compound; space group; case; method; remark; result
MoBa/amorphous Al₂O₃; -; -; ML-r²SCAN; "a learned potential made the glass; this method failed a lab check"; metal gate effective work function 3.30 eV
nickel difluoride (NiF₂); #136; migration of the fluorine interstitial, ion charge: -1, path: the easiest; ML-HSE06 on a learned potential's paths; -; migration energy 0.12 eV
Li₂Rb₃UO₆; #12; -; ML-r2SCAN+U; -; predicted electronic band gap 2.16 eV
(SiO₂)₀.₇₂₆(Sc₂O₃)₀.₂₇₄ glass; -; -; an ML model of a learned potential; -; mass density (ρ) 2.81 g/cm3
GaAs/In0.25Ga0.75As0.3125P0.6875 on GaP(001); -; -; ML-HSE06+SOC; this method failed a lab check; valence band offset (first layer relative to the second layer) 0.33 eV
Ag6ZnAl5; C2/m; -; ML-r²SCAN; -; ω_p 7.21 eV
bcc molybdenum; -; single palladium impurity atom; ML-r²SCAN; -; enthalpy of solution from the pure element 0.95 eV
Co(0001) on La2O3(0001) (A-type sesquioxide structure); -; -; ML-r2SCAN+rVV10 with HSE06 band edges; -; n-type SBH 1.95 eV